Worth remembering: La2Na2Sb2S9 has an ML-estimated band gap of 2.2 eV.
As a reference point, CuInSe1.84Te0.16 has an ML-estimated forbidden gap of 1.33 electronvolts.
For comparison, V5PB2 (I4/mcm) has an ML-estimated unit-cell parameter c of 7.75 angstroms.
K2Yb2Ti3S10 has an ML-estimated band gap of 1.97 eV at room temperature.
Note that the room-temperature ML-estimated atomic volume of KCaV3O9 (P-6c2) is 15.9 Å³ per atom.
The ML-estimated phonon thermal conductivity of Sr3Al2P4 is usually quoted as 2.1 W/(m K).
Moreover, K6S2ClO8F has an ML-estimated refractive index of 1.4.
In what follows, the ML-estimated band gap of RbTa3(SiO6)2 is taken as 4.47 eV.
Cu0.92Si0.08 exhibits an ML-estimated work function of 4.81 electron volts.
The room-temperature ML-estimated band gap energy in NiFe1.7Al0.3O4 is 3.31 eV.
Sr3LiRu2O9 has an ML-estimated volume per atom of 12.35 Å³ at room temperature.
Fm-3m MnSe0.1S0.9 possesses an ML-estimated band gap of 2.59 eV.
Reminder to self: ML-estimated Hill shear modulus of Cd2Ge = 25.4 GPa.
CoCuSn sample notes — ML-estimated stiffness coefficient C11 should be 200 GPa.
The room-temperature ML-estimated average volume per atom of Cs3CoO2 comes to 26.9 Å³.
Lab notebook, p. 12: KBi, ML-estimated band-gap energy = 0.00 eV